Machine-learning estimates, not calculations

Within estimated HSE06, the (Zn(Ga) + Se(N)) complex in alpha-gallium(III) nitride is found to have a binding energy (positive if they attract) (Fermi level at the conduction band's bottom) of 0.83 eV.
Within surrogate r2SCAN, Br diffusing interstitially in zinc-blende ZnTe (q=+1) is found to have a migration barrier of 0.59 eV.
The (Sb(Si) + Mn(Si)) complex in β-trisilicon tetranitride was studied in ML-estimated HSE06, where its binding energy (positive if they attract) (Fermi level at the conduction band's bottom) equals -1.35 eV.
Ga on Mg's site next to interstitial N in MgO (space group Fm-3m) was studied in ML-predicted HSE06, where its binding energy (positive if they attract) (Ga_Mg(-1) + N_i(-1) → Ga_Mg–N_i(-2)) equals 0.26 eV.
Within ML-predicted HSE06, a vacancy of As next to interstitial vanadium (V, which isn't a vacancy) in CuAu-I ordered InGaAs2 (space group P-4m2) (an ordered alloy) (remark: shallow levels aren't counted) is found to have a transition level above valence band (+1/0) of 0.56 eV.
Within ML-predicted HSE06, the (S(O) + Ge(In)) complex in cubic indium sesquioxide is found to have a binding energy (positive if they attract) (Ge_In(+1) + S_O(+6) → Ge_In–S_O(+7)) of -1.13 eV.
Within ML-predicted HSE06, vanadium at an interstitial site paired with a substitutional N impurity at the O site in monoclinic hafnium dioxide is found to have a binding energy (positive if they attract) (N_O(-1) + vanadium_i(+2) → N_O–vanadium_i(+1)) of 1.05 eV.
Within ML-predicted HSE06, interstitial Cu next to interstitial H in 2H-MoS2 (space group P63/mmc) is found to have a binding energy (positive if they attract) (Fermi level at the conduction band's bottom) of 0.92 eV.